According to ML-HSE06, a magnesium-site vacancy in monoclinic Be2H6Mg [P21, #4] (remark: further charges may be stable) has a (0/-) level relative to the valence band maximum of 2.22 eV.
According to ML-r2SCAN, quasi-harmonic to first order, tetragonal Mg2MoSi2 [P4/mbm, #127] has an average linear CTE at 300 K (r2SCAN) of 11.0 ppm/K.
At the ML-r2SCAN+rVV10 level, the (02-21) facet of rhombohedral At3Cl3Sn2Tl2 [R3, #146] shows an E_surf of 0.20 J m-2.
At the ML-r2SCAN+rVV10 with HSE06 band edges level, a film of cadmium(0001) on Ca-ended calcium stannate (010) (orthorhombic perovskite structure) shows a Schottky barrier to the conduction band of 0.71 eV.
At the ML-r2SCAN level, amorphous SiO2/HfO2 with an oxide layer of 75% Nb and 25% Cs (remark: a learned potential made the glass; this method failed a lab check; the HfO2 is largely crystalline) shows a ΔVT of -0.782 V.
At the ML-r2SCAN+rVV10 level, orthorhombic Cl5CuRb3 [Ibam, #72] shows an estimated band-gap energy of 0.70 eV.
According to ML-r2SCAN, the (0 0 1) facet of triclinic Se5Zr3 [P-1, #2] has an E_vac − EF of 4.03 eV.
According to ML-r2SCAN+rVV10 with HSE06 band edges, lanthanum yttrium oxide (001) [Pnma] grown on lanthanum oxide (0001) [P-3m1] has a band offset VBM(LaYO3) − VBM(La2O3) of 0.08 eV.
At the ML-r2SCAN level, cubic AlEr4Rh [F-43m, #216] shows a bulk modulus K of 71 GPa.
According to ML-r2SCAN, monoclinic Ba3O8Sr3Zn2 [Cc, #9] has an estimated band-gap energy of 3.31 eV.
At the ML-r2SCAN+rVV10 level, AlGeSiP [Pmm2] shows a static dielectric constant ε0 of 11.6.
At the ML-r2SCAN with HSE06's shift level, amorphous Ta54Al46 oxynitride with 17% N (remark: a learned potential made the glass; this method failed a lab check) shows an estimated Tauc gap of 4.00 eV.